1. Sr3Ga3Si2NbO14 (P321), (30-32) surface, from the bulk band edges: ML-r²SCAN ionisation energy 7.19 eV
2. Co(Li) alloy at 800 K: ML-r²SCAN GB segregation free energy -0.23 eV
3. two-layer AcNiP2I6 slab: ML-r²SCAN+rVV10 (remark: this method failed a lab check) work of adhesion 0.214 J m-2
4. interface of β-(AlxGa1−x)2O3 (x = 0.25) with β-Al1.25In0.25Ga0.5O3, strained to β-AlGaO3 (−201): an ML model of a dielectric-dependent hybrid+SOC (remark: this method failed a lab check) band offset VBM(first layer) − VBM(second layer) 0.02 eV
5. stack with a mixed oxide of boron (50%) and strontium (50%) between amorphous SiO2 and amorphous HfO2: ML-r²SCAN (remark: a learned potential made the glass; this method failed a lab check; the HfO2 is largely crystalline) shift in threshold voltage -0.783 V
6. orthorhombic Sc2NbN3 (Pnma), (101) slab: ML-RPBE ΔE_CO* (RPBE) -0.73 eV
7. monoclinic TaAl12Cr9GeTe34 (C2/m): ML-HSE predicted band gap 0.28 eV
8. amorphous Ge40As18Se42: ML-r²SCAN (remark: a learned potential made the glass) ε(0) 16.6
9. monoclinic La3Cu4In2 (C2/m), (11-1) slab: ML-r²SCAN WF 3.06 eV
10. amorphous Ge55Cr45 oxide: ML-r²SCAN (remark: a learned potential made the glass) formation energy E_f -2.11 eV atom⁻¹
11. TaAl3 contact to SiGe(100): ML-r²SCAN interface energy 1.22 J m-2
12. orthorhombic Ga4SnTe7 (Pmn21): ML-r²SCAN+rVV10 shear elastic modulus 13.3 GPa